Estimated by a model fitted to DFT

wurtzite gallium mononitride [P63mc, no. 186], interstitial Ti (Ti_i) diffusion, net charge +4
functional: ML-predicted r2SCAN
migration barrier: 1.73 eV

zinc-blende gallium monoarsenide, P substitutional on Ga complexed with a S substitutional on As
functional: estimated HSE06
E_bind (P_Ga⁰ + S_As⁺ -> (P_Ga-S_As)⁺, positive means attraction): 0.84 eV